Output of a DFT surrogate for materials that may not exist (not simulated directly).

With ML-PBEsol, we obtain for the (010) surface of LaNi3Cu2 in Cmmm an electron work function of 3.36 eV.

Calculations on Pd5Au4Sn in Cmmm with ML-r2SCAN yield a G of 37.7 GPa.

With an ML model of the study of adsorption in HSE06 (starting from r2SCAN+rVV10's structures), we obtain for RhTe₄(332) surface in P4/mcc, tetragonal a DFT-HSE06 adsorption energy of atomic sulfur of 0.56 eV.

Calculations on monolayer PtS₂ in contact with Nb (110) with ML-r2SCAN+rVV10 with HSE06 band edges (remark: this method failed a lab check) yield a φ_Bn of 1.89 eV.

Calculations on an amorphous Si₀.₉Hf₀.₁O₂/SiGe stack with ML-r2SCAN with hybrid band edges (remark: a learned potential made the glass; this method failed a lab check) yield a conduction band offset of the insulator with respect to the semiconductor of 3.52 eV.

Calculations on the InAlP (In fraction 0.625)/Al₀.₆₈₇₅Ga₀.₃₁₂₅As₀.₅Sb₀.₅ interface on a (001) InP substrate with ML-HSE06 with spin–orbit coupling (remark: this method failed a lab check) yield a conduction band offset of the second layer with respect to the first layer of 0.26 eV.

With ML-HSE06 with spin–orbit coupling, we obtain for the GaSb/AlAs₀.₁₈₇₅P₀.₀₆₂₅Sb₀.₇₅ interface on a (001) InP substrate (remark: this method failed a lab check) a conduction band offset of the second layer with respect to the first layer of -0.07 eV.

Calculations on Ti₄AuC₂ in P4/nmm, tetragonal with ML-r2SCAN+rVV10 yield an estimated band gap of 0.00 eV.

Calculations on non-crystalline Nb₁₉.₅Ge₁₀.₅O₆₉.₉ with ML-r2SCAN+rVV10 (remark: a learned potential made the glass) yield a formation energy per atom of -2.47 eV atom⁻¹.

With ML-DD-r2SCANH with spin-orbit coupling, we obtain for Rb₂SrI₄ in Cmce, orthorhombic an estimated band gap of 6.05 eV.

With ML-r2SCAN+D3, we obtain for non-crystalline gallium-germanium-silicon-selenium (17 at.% Ga, 7 at.% Ge, 22 at.% Si and 54 at.% Se) (remark: a learned potential made the glass) a formation energy per atom of -0.34 eV atom⁻¹.

With ML-r2SCAN+rVV10, we obtain for bilayer NbIBr2 (remark: this method failed a lab check) a separation work of 0.216 J/m².

With ML-HSE06, we obtain for V9CdCuNi3O20 in P4mm an estimated band gap of 1.56 eV.

With ML-HSE06 with spin–orbit coupling, we obtain for Si0.1875Ge0.8125/Si0.46875Ge0.53125 on Si0.5Ge0.5(001) (remark: this method failed a lab check) a conduction band offset of the second layer with respect to the first layer of -0.16 eV.

Calculations on CoPd7 in P-6m2 with ML-r2SCAN yield an E_f of 0.02 eV atom⁻¹.

With ML-r2SCAN, we obtain for Ni alloyed with F (T = 450 K) a free energy of grain boundary segregation of -1.48 eV.